# A fitted model's guesses for possibly hypothetical materials (not calculations)

Crystal & Space group & Case & Method & Remark & Result \\
\hline
Be2RbAsSe4 & P1 & temperature: 300 & ML-r²SCAN+rVV10 & - & κ_L (avg., isotopically pure, 300 K, r2SCAN-BTE) 1.03 W/(m·K) \\
strontium zinc molybdenum nitride (SrZn2MoN4) & Pnma & - & ML-HSE06 with spin-orbit coupling where it matters, averaged at 300 K, over all directions & - & ⟨m_h*⟩ (HSE06) 1.44 m_0 \\
ZnVTePO8 & C2 & - & ML-r²SCAN+U & - & incompressibility 57 GPa \\
β-Al1.5Ga0.5O3/β-Al0.75Ga1.25O3 on β-Al0.5Ga1.5O3(−201) & - & - & an ML model of a dielectric-dependent hybrid + SOC & this method failed a lab check & conduction band offset ΔE_c (positive if lower in β-Al1.5Ga0.5O3) -0.65 eV \\
MoO2F2 & Cmcm & - & ML-HSE & - & estimated band-gap energy 4.37 eV \\
barium nickel hydride (BaNiH4) & Pnma & - & ML-G0W0 with spin-orbit coupling & - & estimated band-gap energy 2.25 eV \\
magnesium gallium niobium oxide (MgGa11Nb3O24) & Cm & - & ML-r²SCAN & - & low-frequency dielectric constant 17.4 \\
Eu2Ca2Ge2N & I41/amd & - & ML-r²SCAN & - & modulus of rigidity 42.3 GPa \\